Learned estimates of DFT results for known or invented materials (not calculations).

[ML-r2SCAN+U] MoO2F [P4/mmm]: modulus of rigidity = 93 GPa